A fitted model's guesses (not calculations).

Within ML-r2SCAN, Ba<sub>2</sub>MgBAsS<sub>6</sub> (C2/m) is found to have an effective hole mass of 2.07 m0.
CsCa(N<sub>3</sub>)<sub>3</sub>·H<sub>2</sub>O (P-1) was studied in ML-r2SCAN, where its effective hole mass equals 9.0 m0.
Within ML-r2SCAN+U+rVV10, UReHBrCl5 (P21) is found to have an effective hole mass of 19.1 m0.
TbRhO<sub>3</sub> (C2/c) was studied in ML-r2SCAN, where its effective hole mass equals 2.96 m0.